We used a machine-learned model to estimate what the named method would give for every value below; these are not calculations or measurements. Some random noise has been added.

The table lists the surrogate r2SCAN segregation energy (best interface site versus semiconductor bulk, negative values favour pile-up) for interstitial Co at the interface of Si (001) with an overlayer of HfGe2 (remark: an idealized interface) as -2.0 eV.
Here the work of separation (relaxed, with the impurity staying on whichever surface gives the lower energy) for Au (111) on wolframite-type MgWO4 (010) with C at an areal density of 10.9 nm^-2 trapped beneath the film (remark: this method failed a lab check: a work of adhesion's change between two substrates) is given by surrogate r2SCAN+rVV10 as 0.62 J m-2.
For S on Ge's site next to interstitial W in diamond-cubic Ge (Fd-3m), surrogate HSE06 gives the binding energy of the complex for neutral defects (> 0 is attractive) as 1.4 eV.
Question: For one Au atom in an interstitial position bound to a vacant site bordered by two Sn in substitutional positions in diamond-cubic Ge (remark: all defects neutral), what is the stepwise interstitial binding energy in surrogate HSE06? Answer: 3.9 eV.
Estimated association energy for neutral pair from neutral constituents (positive = bound) for the (Pt_i–Mg_Y) defect complex in C-type Y2O3 (surrogate HSE06): about 4.8 eV.
